Surrogate-model predictions

* bulk hexagonal BN, extra, interstitial Cu atom beside a Cr interstitial: estimated HSE06 (remark: shallow levels aren't counted) ε(+3/+2) − E_V 0.77 eV
* MgO (space group Fm-3m), Al on the Mg site next to a Cr interstitial: estimated HSE06 (remark: shallow levels aren't counted) transition level for +4/+3 relative to the VBM 1.34 eV
* polar orthorhombic HfO2, W in place of one Hf atom beside S in place of one O atom: ML-estimated HSE06 (remark: shallow levels aren't counted) +6/+4 level relative to the VBM 1.05 eV
* β-Si3N4, V_N-Mn_i complex: ML-estimated HSE06 (remark: shallow levels aren't counted) E(-1/-2) − E_VBM 4.82 eV